Estimated by a model fitted to DFT

Within surrogate HSE06, Ni_i with charge +2 in SiC (4H) is found to have a long-range migration barrier of 2.33 eV.